monoclinic Sb2AsS2(20-1)/orthorhombic GdScO3(001) heterojunction
functional: ML-r²SCAN+rVV10 with HSE06 band edges
remark: 4f levels left out
valence-band offset (film minus the substrate): 2.49 eV

rhombohedral ZnTiO3(10-14)/tetragonal BaMoO4(101) heterojunction
functional: ML-r²SCAN+rVV10 with HSE06 band edges
valence-band offset (film minus the substrate): 0.27 eV

tetragonal Cu2ZnSnS4(001)/tetragonal PtS(101) heterojunction
functional: ML-r²SCAN+rVV10 with HSE06 band edges
valence-band offset (film minus the substrate): -0.03 eV

cubic AlP(100)/cubic BaZrO3(100) heterojunction
functional: ML-r²SCAN+rVV10 with HSE06 band edges
valence-band offset (film minus the substrate): 2.13 eV

tetragonal ThCl4(001)/monoclinic MgMoO4(110) heterojunction
functional: ML-r²SCAN+rVV10 with HSE06 band edges
valence-band offset (film minus the substrate): 0.33 eV

orthorhombic Rb2S3(110)/tetragonal BaTiO3(210) heterojunction
functional: ML-r²SCAN+rVV10 with HSE06 band edges
valence-band offset (film minus the substrate): 1.46 eV

trigonal MgCl2(0001)/tetragonal SrZnF4(112) heterojunction
functional: ML-r²SCAN+rVV10 with HSE06 band edges
valence-band offset (film minus the substrate): 0.96 eV

cubic KCl(100)/hexagonal WSe2(0001) heterojunction, fit 2
functional: ML-r²SCAN+rVV10 with HSE06 band edges
valence-band offset (film minus the substrate): -2.21 eV

tetragonal ZnGeP2(110)/hexagonal Ba4Ta2O9(10-12) heterojunction
functional: ML-r²SCAN+rVV10 with HSE06 band edges
valence-band offset (film minus the substrate): 2.41 eV

hexagonal SrAgP(10-14)/rhombohedral RbHoSe2(10-14) heterojunction
functional: ML-r²SCAN+rVV10 with HSE06 band edges
remark: 4f levels left out
valence-band offset (film minus the substrate): 1.98 eV

F-43m BN(110) on C2/m Al2O3(100)
functional: ML-r²SCAN+rVV10 with HSE06 band edges
valence-band offset (film minus the substrate): 0.71 eV

cubic GaSb(110)/monoclinic Bi2Se3O10(11-1) heterojunction
functional: ML-r²SCAN+rVV10 with HSE06 band edges
valence-band offset (film minus the substrate): 3.57 eV

orthorhombic P(010)/cubic InP(110) heterojunction, fit 3
functional: ML-r²SCAN+rVV10 with HSE06 band edges
valence-band offset (film minus the substrate): 0.95 eV

Fd-3m Ge(100) on P-4m2 Si3Ge(110) [diamond structure (100)]
functional: ML-r²SCAN+rVV10 with HSE06 band edges
valence-band offset (film minus the substrate): 0.49 eV

cubic LiF(100)/tetragonal LaSF(001) heterojunction
functional: ML-r²SCAN+rVV10 with HSE06 band edges
valence-band offset (film minus the substrate): -2.88 eV

P2/c ScNbO4(110) on Pnma GdAlO3(001)
functional: ML-r²SCAN+rVV10 with HSE06 band edges
remark: 4f levels left out
valence-band offset (film minus the substrate): -0.35 eV